# Values estimated by a neural network for possibly hypothetical materials

[ML-HSE06] OF7P in #12, (10-1) face, from the bulk band edges: IP = 10.90 eV
[ML-r2SCAN] CoBiO3 in #167, (01-15) face, from the bulk band edges: IP = 5.75 eV
[ML-r2SCAN+rVV10] C10H11NO2 in P-1, (011) surface, from the bulk band edges: IP = 5.42 eV
[ML-HSE06] Ga3In3Y2O12 in #7, (10-2) face, from the bulk band edges: IP = 7.62 eV
[ML-HSE06] S in #148, (02-21) face, from the bulk band edges: IP = 6.26 eV
[ML-HSE06] Na2SrGeS4 in I-42m, (114) surface, from the bulk band edges: IP = 6.02 eV
[ML-r2SCAN+rVV10] Tl4Hf5O12 in P-3, (0001) surface, from the bulk band edges: IP = 5.02 eV
[ML-r2SCAN+U] Co2VMgO6 in #147, (0001) face, from the bulk band edges: IP = 6.04 eV